Estimates, from a fitted model

For each compound: ML-estimated thermal conductivity [W/(cm K)]; ML-estimated bulk modulus K [GPa]; ML-estimated energy of formation [eV/atom]
ZnBaSe2, 0.0106 44 -1.6
CrAg0.95Cu0.05Se2, 0.00496 58 -0.52
Ho1.99Ni0.01O3, 0.085 150 -3.9
R-3c ClNaO6Se2, 0.0175 25 -1.0
Ba2Sb2O2Te3, 0.0094 32 -1.5
K1.5Na0.5TeO4, 0.0186 46 -1.7
CoAu3, 0.427 160 0.10
Pd4Se0.8S0.2, 0.080 150 -0.13
Hg16S7, 0.0065 25 -0.13
Sn3Cd4Mg3Ba2As10, 0.0103 47 -0.50
FeSe4V2, 0.0300 72 -0.76
BaAg2PbS4, 0.0055 37 -0.76
HgH2O2, 0.0255 29 -0.75
Zr0.94Y0.06O1.926, 0.0426 190 -3.8
Sb3S, 0.0109 41 -0.14
tetragonal Ni4HfSb2 (P4_2/mnm), 0.093 150 -0.46
K0.05Rb0.95Mn2P2, 0.0272 33 -0.62
Ca0.92Sr0.08F2, 0.056 80 -4.2
tetragonal FeTlTe2 (I-42d), 0.0141 26 -0.22
CdCaSrTe2, 0.0100 35 -1.4
Ni3Hf3S4, 0.078 130 -1.2
Sb2As5In3, 0.0173 45 -0.13
Nd2BaSe4, 0.0119 54 -2.2
CdCoSe2O6, 0.0185 55 -1.1
TlEuAsO3, 0.0151 39 -2.0
PrCsSb4O12, 0.0355 100 -2.0
CuTmSb, 0.082 77 -0.72
AgAl2LiS4, 0.0159 59 -1.2
SbBr2.25Cl0.75, 0.00460 11 -0.73
neodymium pyrogermanate (Nd2Ge2O7), 0.0221 130 -2.9
BeK3Br5, 0.0072 14 -1.8
cubic LiTa0.8Nb0.2O3 (Pm-3m), 0.0346 140 -2.9